Estimates for ideal, clean interfaces

Q: What does estimated r2SCAN+rVV10 give for orthorhombic CaB2O4(001) with a chalcopyrite CuAlTe2(110) overlayer?
A: The work of separation is 0.39 J/m^2.

Q: What does estimated r2SCAN+rVV10 give for trigonal La2O3(01-11) with a hexagonal YGa2(11-20) overlayer (remark: this method failed a lab check: work of separation)?
A: The work of separation is 1.43 J/m^2.